# Approximate values from a learned model for possibly hypothetical materials (not first-principles results)

At the ML-HSE level, NiVO<sub>3</sub> (space group P-1) shows an electronic permittivity of 5.76.